Predictions of a model fitted to DFT for real and hypothetical materials:

Compound & Functional & Remark & Work of separation [J/m²] \\
\hline
HfIr$_{3}$(100)/Hf$_{3}$Te$_{2}$(001) stack & ML-r²SCAN+rVV10 & this method failed a lab check & 1.87 \\
sodium fluoride (100)/PtCoO$_{2}$(0001) stack & ML-r²SCAN+rVV10 & this method failed a lab check & 1.23 \\
fcc cobalt(110)/praseodymium dihydride (111) stack & ML-r²SCAN+rVV10 & this method failed a lab check & 2.51 \\
I4/mmm In(101) on Fddd BaAu2P4(001) & ML-r²SCAN+rVV10 & this method failed a lab check & 1.15 \\
Fm-3m LaTe(100) on Fm-3m Pt(100) & ML-r²SCAN+rVV10 & this method failed a lab check & 3.22 \\
I41/amd Sn(101) on Fd-3m ZnRh2O4(110) & ML-r²SCAN+rVV10 & this method failed a lab check & 2.43 \\
Pnma SnS(100) on Cmc21 MoP2(010) & ML-r²SCAN+rVV10 & this method failed a lab check & 0.51 \\
P2/c InNbO4(110) on R-3m PdCoO2(01-12) & ML-r²SCAN+rVV10 & this method failed a lab check & 1.33 \\
I41/a SrAu2O4(110) on P4/nmm BiOBr(001) & ML-r²SCAN+rVV10 & this method failed a lab check & 0.49 \\
aluminum nitride (10$\bar{1}$0)/A15 Ta$_{3}$Pt(110) stack & ML-r²SCAN+rVV10 & this method failed a lab check & 3.65 \\
AuSn(10$\bar{1}$1)/zirconium monotelluride (10$\bar{1}$1) stack, lattice match 3 & ML-r²SCAN+rVV10 & this method failed a lab check & 2.21 \\
Cu$_{3}$Al(001)/titanium aluminide (110) stack & ML-r²SCAN+rVV10 & this method failed a lab check & 3.16 \\